# Neural-network predictions for materials that may not exist

With ML-HSE06 + SOC, we obtain for the interface of In0.0625Al0.6875Ga0.25As with In0.375Ga0.625As0.4375P0.5625 on GaAs0.875Sb0.125(001) (remark: this method failed a lab check) a band offset CBM(In0.375Ga0.625As0.4375P0.5625) − CBM(In0.0625Al0.6875Ga0.25As) of -0.36 eV.
Calculations on the interface of Al0.125Ga0.875As0.75Sb0.25 with ZnSe on InP(001) with ML-HSE06 + SOC (remark: this method failed a lab check) yield a band offset CBM(ZnSe) − CBM(Al0.125Ga0.875As0.75Sb0.25) of 0.15 eV.
Calculations on the interface of Ge with Si0.5Ge0.5 on GaAs(110) with ML-HSE06 + SOC (remark: this method failed a lab check) yield a band offset CBM(Si0.5Ge0.5) − CBM(Ge) of -0.13 eV.
With ML-HSE06 + SOC, we obtain for the interface of ZnTe with Al0.125Ga0.875Sb on GaSb(001) (remark: this method failed a lab check) a band offset CBM(Al0.125Ga0.875Sb) − CBM(ZnTe) of -0.53 eV.
Calculations on the interface of Zn0.25Cd0.75Se with Zn0.75Mg0.25Te on GaAs(110) with ML-HSE06 + SOC (remark: this method failed a lab check) yield a band offset CBM(Zn0.75Mg0.25Te) − CBM(Zn0.25Cd0.75Se) of 0.87 eV.
With ML-HSE06 + SOC, we obtain for the interface of InP with Si0.71875Ge0.25Sn0.03125 on GaAs(001) (remark: this method failed a lab check) a band offset CBM(Si0.71875Ge0.25Sn0.03125) − CBM(InP) of -0.18 eV.
Calculations on In0.3125Al0.6875P/InAs on Ge(001) with ML-HSE06 + SOC (remark: this method failed a lab check) yield a band offset CBM(InAs) − CBM(In0.3125Al0.6875P) of -0.60 eV.
Calculations on the interface of In0.3125Ga0.6875As0.75Sb0.25 with In0.5625Ga0.4375As0.9375P0.0625 on InP(001) with ML-HSE06 + SOC (remark: this method failed a lab check) yield a band offset CBM(In0.5625Ga0.4375As0.9375P0.0625) − CBM(In0.3125Ga0.6875As0.75Sb0.25) of -0.13 eV.
With ML-HSE06 + SOC, we obtain for the interface of Zn0.8125Cd0.1875S0.1875Se0.8125 with In0.125Al0.1875Ga0.6875As on GaAs(001) (remark: this method failed a lab check) a band offset CBM(In0.125Al0.1875Ga0.6875As) − CBM(Zn0.8125Cd0.1875S0.1875Se0.8125) of 0.11 eV.
Calculations on the interface of In0.3125Ga0.6875N with In0.125Ga0.875N on Al0.0625Ga0.9375N(0001) with ML-HSE06 + SOC (remark: this method failed a lab check) yield a band offset CBM(In0.125Ga0.875N) − CBM(In0.3125Ga0.6875N) of 0.48 eV.
Calculations on the interface of ZnTe with Zn0.5625Mg0.4375Te on ZnTe(001) with ML-HSE06 + SOC (remark: this method failed a lab check) yield a band offset CBM(Zn0.5625Mg0.4375Te) − CBM(ZnTe) of 0.08 eV.
Calculations on the interface of Hg0.6875Mg0.3125S with Hg0.5Zn0.5Se on InP(001) with ML-HSE06 + SOC (remark: this method failed a lab check) yield a band offset CBM(Hg0.5Zn0.5Se) − CBM(Hg0.6875Mg0.3125S) of 0.00 eV.
Calculations on the interface of In0.5Ga0.5As with AlAs0.6875Sb0.3125 on GaAs(110) with ML-HSE06 + SOC (remark: this method failed a lab check) yield a band offset CBM(AlAs0.6875Sb0.3125) − CBM(In0.5Ga0.5As) of 0.23 eV.
With ML-HSE06 + SOC, we obtain for the interface of CdSe with In0.5Al0.3125Ga0.1875As on CdTe(001) (remark: this method failed a lab check) a band offset CBM(In0.5Al0.3125Ga0.1875As) − CBM(CdSe) of -0.08 eV.
With ML-HSE06 + SOC, we obtain for In0.25Al0.75As/In0.6875Al0.3125As on InP(001) (remark: this method failed a lab check) a band offset CBM(In0.6875Al0.3125As) − CBM(In0.25Al0.75As) of -0.55 eV.
Calculations on the interface of GaP0.5625Sb0.4375 with Ge0.875Sn0.125 on InP(110) with ML-HSE06 + SOC (remark: this method failed a lab check) yield a band offset CBM(Ge0.875Sn0.125) − CBM(GaP0.5625Sb0.4375) of -0.55 eV.
With ML-HSE06 + SOC, we obtain for the interface of GaAs0.6875Sb0.3125 with AlAs0.625Sb0.375 on GaAs0.875Sb0.125(001) (remark: this method failed a lab check) a band offset CBM(AlAs0.625Sb0.375) − CBM(GaAs0.6875Sb0.3125) of 0.11 eV.
Calculations on the interface of In0.0625Al0.8125Ga0.125As0.9375Sb0.0625 with In0.25Al0.1875Ga0.5625P on AlAs0.3125P0.6875(001) with ML-HSE06 + SOC (remark: this method failed a lab check) yield a band offset CBM(In0.25Al0.1875Ga0.5625P) − CBM(In0.0625Al0.8125Ga0.125As0.9375Sb0.0625) of 0.26 eV.
Calculations on the interface of InP with InAs0.6875P0.3125 on GaSb(110) with ML-HSE06 + SOC (remark: this method failed a lab check) yield a band offset CBM(InAs0.6875P0.3125) − CBM(InP) of -0.18 eV.
With ML-HSE06 + SOC, we obtain for the interface of In0.75Ga0.25As0.4375P0.1875Sb0.375 with In0.4375Al0.5625As0.75Sb0.25 on GaSb(001) (remark: this method failed a lab check) a band offset CBM(In0.4375Al0.5625As0.75Sb0.25) − CBM(In0.75Ga0.25As0.4375P0.1875Sb0.375) of 0.47 eV.
With ML-HSE06 + SOC, we obtain for the interface of In0.25Ga0.75Sb with CdTe on GaSb(110) (remark: this method failed a lab check) a band offset CBM(CdTe) − CBM(In0.25Ga0.75Sb) of 0.20 eV.
Calculations on the interface of Si0.09375Ge0.90625 with As on Zn0.8125Cd0.1875Se(001) with ML-HSE06 + SOC (remark: this method failed a lab check) yield a band offset CBM(As) − CBM(Si0.09375Ge0.90625) of -0.03 eV.
Calculations on the interface of GaAs0.6875P0.3125 with In0.1875Al0.8125As0.4375P0.5625 on GaAs(001) with ML-HSE06 + SOC (remark: this method failed a lab check) yield a band offset CBM(In0.1875Al0.8125As0.4375P0.5625) − CBM(GaAs0.6875P0.3125) of -0.15 eV.
With ML-HSE06 + SOC, we obtain for the interface of GaAs0.625P0.375 with In0.6875Ga0.3125As0.6875P0.3125 on InP(001) (remark: this method failed a lab check) a band offset CBM(In0.6875Ga0.3125As0.6875P0.3125) − CBM(GaAs0.625P0.375) of -0.35 eV.
Calculations on GaAs/Al0.4375Ga0.5625As0.75Sb0.25 on InP(110) with ML-HSE06 + SOC (remark: this method failed a lab check) yield a band offset CBM(Al0.4375Ga0.5625As0.75Sb0.25) − CBM(GaAs) of 0.57 eV.
Calculations on the interface of Al0.375Ga0.625Sb with InAs on In0.25Al0.75Sb(001) with ML-HSE06 + SOC (remark: this method failed a lab check) yield a band offset CBM(InAs) − CBM(Al0.375Ga0.625Sb) of -1.12 eV.
Calculations on the interface of In0.375Al0.625P with In0.25Al0.75As0.375P0.625 on InP(001) with ML-HSE06 + SOC (remark: this method failed a lab check) yield a band offset CBM(In0.25Al0.75As0.375P0.625) − CBM(In0.375Al0.625P) of 0.03 eV.
Calculations on the interface of MgS0.4375Te0.5625 with ZnTe on GaSb(001) with ML-HSE06 + SOC (remark: this method failed a lab check) yield a band offset CBM(ZnTe) − CBM(MgS0.4375Te0.5625) of 0.01 eV.
Calculations on In0.875Ga0.125As0.4375P0.5625/In0.25Al0.3125Ga0.4375As on GaAs0.625P0.375(110) with ML-HSE06 + SOC (remark: this method failed a lab check) yield a band offset CBM(In0.25Al0.3125Ga0.4375As) − CBM(In0.875Ga0.125As0.4375P0.5625) of 0.42 eV.
With ML-HSE06 + SOC, we obtain for the interface of In0.125Al0.875N with Al0.875Ga0.125N on ZnO(0001) (remark: this method failed a lab check) a band offset CBM(Al0.875Ga0.125N) − CBM(In0.125Al0.875N) of 0.43 eV.
With ML-HSE06 + SOC, we obtain for Al0.3125Ga0.6875N/Mg0.375Zn0.625O on ZnO(0001) (remark: this method failed a lab check) a band offset CBM(Mg0.375Zn0.625O) − CBM(Al0.3125Ga0.6875N) of -0.16 eV.
With ML-HSE06 + SOC, we obtain for Mg0.25Zn0.75O/In0.0625Al0.25Ga0.6875N on In0.0625Al0.9375N(0001) (remark: this method failed a lab check) a band offset CBM(In0.0625Al0.25Ga0.6875N) − CBM(Mg0.25Zn0.75O) of 0.13 eV.